| Crystal | Symmetry | Case | Theory | Remark | Result |
|---|---|---|---|---|---|
| Al27AsP26 | No. 216 | - | ML-r²SCAN and r²SCAN+rVV10 | - | low-frequency dielectric constant 9 |
| Sc6Mg3La2CaTe16 | No. 1 | - | ML-HSE06 | - | estimated energy band gap 1.4 eV |
| CdBi2I2 | No. 166 | - | ML-r2SCAN | - | electron band mass 0.21 m_0 |
| body-centered cubic Na(110)/cubic ZrO2(110) | - | - | ML-r²SCAN+rVV10 | this method failed a lab check | work of separation per unit area 0.9 J/m^2 |
| 1L-Bi2Te3 contacted by Sn(101) | - | - | ML-r²SCAN+rVV10 | - | unrelaxed W_sep 0.4 J/m^2 |
| Ag2BeSnSe4 | I-42m | Sb on Sn's site, in the growth that favours it most | ML-r²SCAN+rVV10 with HSE06 band edges | further charges may be stable | defect formation energy at mid-gap 0.7 eV |
| BaAl2Se4 | Cccm | - | ML-HSE06 | - | estimated energy band gap 3.9 eV |
| Al(001)/HfN(110) interface | - | - | ML-r²SCAN+rVV10 | this method failed a lab check | interface separation energy 2.9 J/m^2 |
| W8Sn5O22 | No. 176 | N at the O position (N_{O}) | ML-r²SCAN with HSE06 band edges | further charges may be stable | trap level Et − Ev (+/0) 0.2 eV |
| KNbO3/BiAl0.5Y0.5O3 (substrate: Ba0.5Pb0.5TiO3(001)) | - | - | an ML model of a dielectric-dependent hybrid+SOC | this method failed a lab check | electron barrier from KNbO3 into BiAl0.5Y0.5O3 1.1 eV |
| Al15Ga3Si12Te70 glass (at.%) | - | - | ML-r²SCAN+D3 | a learned potential made the glass | estimated bandgap without tail states 1.2 eV |
| Ni51Zn10La7Sr | No. 47 | - | ML-r2SCAN | - | Drude plasma energy ħΩ_p 2.6 eV |
| CuLa6Pd(110) slab | No. 225 | - | an ML model of the study of adsorption in HSE06 (starting from r²SCAN's structures) | - | energy of adsorption of CO from the Heyd–Scuseria–Ernzerhof (HSE06) functional -2.7 eV |
| Y3SC | No. 221 | pair of S_Y and Y_S antisite defects, charge: 0 | ML-r²SCAN+rVV10 | - | formation energy of a close antisite pair 6.2 eV |
| trigonal MgI2(0001)/cubic C(100) | - | - | ML-r²SCAN+rVV10 | this method failed a lab check | work of separation per unit area 0.3 J/m^2 |
| Te in the Mo matrix (T = 650 K) | - | - | ML-r2SCAN | - | Gibbs free energy of grain boundary segregation -1.3 eV |